Estimated by a model fitted to DFT

At the ML-estimated r2SCAN+rVV10 level, P6/mmm TaB2(10-11) on Pm-3m HoHg(111) shows a work of separation of 2.4 J/m².
According to ML-estimated r2SCAN+rVV10, I41/amd Sn(101) on Pnma IrGe(001) has a work of separation of 2 J/m².
At the ML-estimated r2SCAN+rVV10 level, MnO(100) [Fm-3m] covered by CaCd2P2(0001) [P-3m1] shows a work of separation of 0.8 J/m².
According to ML-estimated r2SCAN+rVV10, Bi2Ru2O7(100) [Fd-3m] covered by Fe2B(211) [I4/mcm] has a work of separation of 1.6 J/m².
At the ML-estimated r2SCAN+rVV10 level, Pt(001) on Pd2Si(0001) (Fe2P structure) (remark: this method has passed no lab check, and failed one on pairs that react) shows a work of separation of 3.9 J/m².
According to ML-estimated r2SCAN+rVV10, OsP2(010) [Pnnm] covered by Fe(100) [Im-3m] (remark: this method failed a lab check: work of separation) has a work of separation of 3.7 J/m².
At the ML-estimated r2SCAN+rVV10 level, Ho(10-11) [P63/mmc] covered by SmRh(100) [Pm-3m] shows a work of separation of 3.9 J/m².
At the ML-estimated r2SCAN+rVV10 level, Al(110) [Fm-3m] covered by Sr2Ru3O10(10-1) [C2/m] shows a work of separation of 4.7 J/m².
At the ML-estimated r2SCAN+rVV10 level, MgBe2N2(10-11) [P-3m1] covered by BaSiN2(010) [Cmce] shows a work of separation of 0.3 J/m².
According to ML-estimated r2SCAN+rVV10, Ba2Bi2O5(10-1) [P21/c] covered by MgPd(111) [Pm-3m] (remark: this method failed a lab check: work of separation) has a work of separation of 1.3 J/m².
At the ML-estimated r2SCAN+rVV10 level, CaPdF6(11-20) [R-3] covered by CaCd2As2(0001) [P-3m1] shows a work of separation of 1.4 J/m².
At the ML-estimated r2SCAN+rVV10 level, Mg2Ge(110) [Fm-3m] covered by Zn(0001) [P63/mmc] (remark: this method failed a lab check: work of separation) shows a work of separation of 1.2 J/m².
At the ML-estimated r2SCAN+rVV10 level, Hf3AlN(021) [Cmcm] covered by TiN(100) [Fm-3m] shows a work of separation of 2.7 J/m².
According to ML-estimated r2SCAN+rVV10, Pnma NiSi(001) on Pm-3m RbCaF3(100) (remark: this method failed a lab check: work of separation) has a work of separation of 0.8 J/m².
According to ML-estimated r2SCAN+rVV10, ZnSe(110) [F-43m] covered by Zr5Te4(100) [I4/m] (remark: this method failed a lab check: work of separation) has a work of separation of 0.7 J/m².
At the ML-estimated r2SCAN+rVV10 level, TlInS2(10-12) [P63/mmc] covered by NbPd3(001) [I4/mmm] (remark: this method failed a lab check: work of separation) shows a work of separation of 2.4 J/m².
According to ML-estimated r2SCAN+rVV10, PbTiO3(100) [P4mm] covered by VTc(110) [Pm-3m] (remark: this method failed a lab check: work of separation) has a work of separation of 2.4 J/m².
According to ML-estimated r2SCAN+rVV10, TlI(010) [Cmcm] covered by Co2FeGa(111) [Fm-3m] (remark: this method failed a lab check: work of separation) has a work of separation of 1 J/m².
According to ML-estimated r2SCAN+rVV10, V2C(110) [Pbcn] covered by Hf2Te(001) [C2/m] has a work of separation of 2.3 J/m².
According to ML-estimated r2SCAN+rVV10, Nb2AlC(0001) [P63/mmc] covered by RuAl(111) [Pm-3m] has a work of separation of 5.3 J/m².
At the ML-estimated r2SCAN+rVV10 level, TiAlN2(001) [P4/mmm] [rock salt (100)] covered by Y5Ge3(10-10) [P63/mcm] shows a work of separation of 1.7 J/m².
At the ML-estimated r2SCAN+rVV10 level, GeO2(10-11) [P3121] covered by NiGe(001) [Pnma] (remark: this method failed a lab check: work of separation) shows a work of separation of 1.5 J/m².
According to ML-estimated r2SCAN+rVV10, NbAs2(001) [C2/m] covered by ZrTe3(10-1) [P21/m] has a work of separation of 1.7 J/m².
According to ML-estimated r2SCAN+rVV10, LaPb3(110) [Pm-3m] covered by Nb(110) [Im-3m] has a work of separation of 2.2 J/m².